Estimated by a model fitted to DFT

Ir₃Si₄(100) [Pnma] on ZnAl₂Se₄(100) [I4̄]
functional: ML-predicted r²SCAN+rVV10
remark: this method failed a lab check: work of separation
separation work: 1.08 J/m²

HoHg(110) [Pm3̄m] on FeAl₆(100) [Cmcm]
functional: ML-predicted r²SCAN+rVV10
separation work: 2.38 J/m²

NiTe₂(0001) [P3̄m1] on LaB₆(111) [Pm3̄m]
functional: ML-predicted r²SCAN+rVV10
separation work: 0.73 J/m²

Mo₃Al₂C(100) [P4₁32] on AuSn₄(010) [Ccce]
functional: ML-predicted r²SCAN+rVV10
separation work: 2.34 J/m²